# Machine-learning estimates for possibly hypothetical materials

## a-Si:H (5 at.% H, ρ = 2.414 g/cm³)
ML-r²SCAN+rVV10 results
remark: a learned potential made the glass
formation energy: 0.26 eV/atom

## a-As–Sb–Se (49 at.% As, 7 at.% Sb and 44 at.% Se)
ML-r²SCAN+rVV10 results
remark: a learned potential made the glass
formation energy: -0.01 eV/atom

## a-Si-Sr-Hf-Zr-O-N (cation ratio Si:Sr:Hf:Zr = 62:25:9:4, N/(N+O) = 0.2)
ML-r²SCAN+rVV10 results
remark: a learned potential made the glass
formation energy: -2.78 eV/atom

## a-HfYBO$_x$ (Hf:Y:B = 49:41:10)
ML-r²SCAN+rVV10 results
remark: a learned potential made the glass
formation energy: -3.71 eV/atom

## Zr–W–B metallic glass (67 at.% Zr, 5 at.% W and 28 at.% B)
ML-r2SCAN results
remark: a learned potential made the glass
formation energy: -0.16 eV/atom

## a-TaHfO$_x$ (Ta:Hf = 66:34)
ML-r²SCAN+rVV10 results
remark: a learned potential made the glass
formation energy: -3.24 eV/atom

## WBa metallic glass (atomic ratio W:Ba = 75:25)
ML-r2SCAN results
remark: a learned potential made the glass
formation energy: 0.50 eV/atom

## amorphous Nb65La22Hf7Ti6 oxide
ML-r²SCAN+rVV10 results
remark: a learned potential made the glass
formation energy: -3.16 eV/atom